# ML estimates for possibly hypothetical materials (not calculations)

We ran ML-r2SCAN+rVV10 with HSE06 band edges on cubic NdB<sub>6</sub> (111) on tetragonal PbTiO<sub>3</sub> (100) (remark: this method failed a lab check; 4f levels left out) and found that its electron barrier is 0.31 eV.

We ran ML-r2SCAN+U on La2MoCuO6 (space group C2/m) and found that its shear modulus is 37.5 GPa.

We ran ML-r2SCAN+rVV10 on non-crystalline SiC<sub>2.182</sub>N<sub>1.364</sub> (2.783 g/cm3) (remark: a learned potential made the glass) and found that its formation energy is -0.17 eV/atom.

When the (111) surface of Nb6HfCu (space group Pm-3) is calculated with ML-DFT-r2SCAN, the surface energy is 2.19 J/m2.

We ran ML-DFT-r2SCAN on HfZr<sub>2</sub>C<sub>2</sub> (310) (space group Im-3m) and found that its work function is 3.18 eV.

When non-crystalline Y<sub>24.8</sub>Si<sub>9.5</sub>Sc<sub>3.8</sub>O<sub>61.9</sub> is calculated with ML-DFT-HSE06 (remark: a learned potential made the glass), the predicted gap with tail states is 5.33 eV.

When Pt2Sn3 on GaP(001) is calculated with ML-DFT-r2SCAN, the interface energy is 0.88 J/m².

When Ta<sub>2</sub>Co on top of AlP (110) is calculated with ML-DFT-r2SCAN, the interface energy is 0.95 J/m².

When bilayer CrTeBr is calculated with ML-r2SCAN+rVV10 (remark: this method failed a lab check), the work of separation is 0.248 J/m².

When Nb<sub>6</sub>RhGa (100) (space group Pm-3) is calculated with ML-DFT-r2SCAN, the surface energy is 2.41 J/m2.

When amorphous Co58Ga24B18 is calculated with ML-DFT-r2SCAN (remark: a learned potential made the glass; the modulus is about 15% above a fully relaxed glass's), the Young's modulus is 149 GPa.

We ran ML-DFT-HSE06 on K<sub>6</sub>MgZn<sub>2</sub>O<sub>6</sub> (space group P2/c) and found that its electronic permittivity is 2.81.

We ran ML-HSE06 + spin-orbit coupling on the junction between GaAs<sub>1−x</sub>Sb<sub>x</sub> (x = 0.5) and In<sub>x</sub>Ga<sub>1−x</sub>P (x = 0.75) grown on InP(001) (remark: this method failed a lab check) and found that its electron barrier from the first layer into the second is -0.10 eV.

When Ga<sub>2</sub>CoO<sub>4</sub> (space group I4<sub>1</sub>/amd) is calculated with ML-r2SCAN+U, the shear modulus is 77 GPa.

We ran ML-r2SCAN with HSE06's shift on non-crystalline GeSbSe (atomic ratio Ge:Sb:Se = 34:9:57) (remark: a learned potential made the glass; this method failed a lab check) and found that its predicted Tauc gap is 1.22 eV.

We ran ML-DFT-r2SCAN on Li2HfN2 (space group P-3m1) (remark: without LO-TO splitting) and found that its highest zone-center phonon is 659 cm-1.